Surrogate-model predictions

crystal  method  remark  work of separation [J/m²]
AlB2-type YSi2(10-11) covered by hexagonal Cr2AlC(0001)  ML-r²SCAN+rVV10  -  3.74
hexagonal TaB2(10-12) covered by hexagonal LaGa2(0001)  ML-r²SCAN+rVV10  -  2.85
Pt(111) on top of Fe2P-structured Pd2Si(11−21)  ML-r²SCAN+rVV10  this method has passed no lab check, and failed one on pairs that react  3.86
antifluorite Ir2P(110) covered by orthorhombic NbB(001)  ML-r²SCAN+rVV10  -  4.32
wurtz-kesterite Ag2ZnSiS4(010) covered by tetragonal Bi2O2Se(101)  ML-r²SCAN+rVV10  -  0.55
monoclinic Nb2Se(001) covered by cubic DyH2(110)  ML-r²SCAN+rVV10  -  1.39
Al3Sc(111) on BaO-ended BaZrO3(001) (cubic perovskite structure)  ML-r²SCAN+rVV10  this method failed a lab check: a work of adhesion's change between two substrates  0.84
zinc-blende BeTe(110) covered by cubic BaSnO3(100)  ML-r²SCAN+rVV10  -  0.43
InSe(0001) [P-6m2] covered by TaN(10-11) [P-6m2]  ML-r²SCAN+rVV10  this method failed a lab check: work of separation  1.99
orthorhombic YCuS2(100) covered by tetragonal Ca4As2O(001)  ML-r²SCAN+rVV10  -  0.46
tetragonal CuGaS2(110) covered by hexagonal Nb3Te4(10-10)  ML-r²SCAN+rVV10  this method failed a lab check: work of separation  1.17
C2/m Pt3Si(11-1) on Fd-3m ZrMo2(111)  ML-r²SCAN+rVV10  -  5.4
Im-3m Li(110) on Fm-3m LaTe(100)  ML-r²SCAN+rVV10  -  0.73
Ru(0001) on MoN(0001) (δ-MoN structure)  ML-r²SCAN+rVV10  this method has passed no lab check, and failed one on pairs that react  3.97
P6222 NbGe2(10-10) on C2/m Ni3Sn4(100)  ML-r²SCAN+rVV10  -  2.93
fluorite CaF2(111) covered by cubic RbF(100)  ML-r²SCAN+rVV10  -  0.26